Rough figures, taken from calculations and perturbed at random.

Approximate r²SCAN+rVV10 with HSE06 band edges Ec(top layer) - Ec(bottom layer) for PbI2 on PtSeTe: -0.95 eV.
We report the approximate r²SCAN+rVV10 with HSE06 band edges Ev(film) - Ev(substrate) for Bi2Se3(0001) [R-3m] deposited on InPS4(100) [I-4] as about 1.29 eV.
The value we adopt for the approximate dielectric-dependent hybrid + SOC Ec(second layer) - Ec(first layer) of YScO3/Sr0.5Pb0.5SnO3 on NdScO3(001) (remark: this method failed a lab check: barrier for electrons) is -2.8 eV.
Applied to the P-Zr pair (P_Si–Zr_Si) in alpha-quartz silica (P3221, #154) (remark: the host may rearrange around P_Si–Zr_Si(-1)), approximate HSE06 gives the binding energy for (P_Si-Zr_Si)⁻¹ from P_Si⁻¹ + Zr_Si⁰ (energy cost of separating the pair) as 1.44 eV.
Note that the approximate HSE06 binding energy for Fermi level at the valence band maximum (energy cost of separating the pair) for the vacancy-H pair (V_O–H_i) in zircon-type ZrSiO4 is about -0.25 eV.
The approximate r2SCAN activation barrier for 3D migration (upper bound) for Ar_i migration in tin monoxide (P4/nmm, #129, tetragonal, q=0) (remark: The lowest form's or the saddle's largest moves, in the smaller cell and then in HSE06, add up to over 0.8 Å, so HSE06's value is less sure) is 1.4 eV.
Property: Ec(top layer) - Ec(bottom layer); system: 1L-GeS/1L-ZrSe3; approximate r²SCAN+rVV10 with HSE06 band edges value: about 1.4 eV.
[approximate HSE06] The binding energy for neutral defects (energy cost of separating the pair) for the As-Li pair (As_N–Li_Ga) in wurtzite gallium nitride (P63mc, #186) (remark: As_N–Li_Ga can rearrange into a lower defect) is about 2.73 eV.
Here the ΦBn for Pd(111) on Nb2O5(110) (B-type pentoxide structure) is given by approximate r²SCAN+rVV10 with HSE06 band edges as about 1.67 eV.
The approximate r2SCAN value of the vacancy formation energy E_f for vacancy-mediated Ni diffusion on the Au sublattice in gold (Fm-3m, #225, fcc) (remark: 2 of the search's elastic bands or relaxations gave no result, which could hide a lower path) is 0.16 eV.
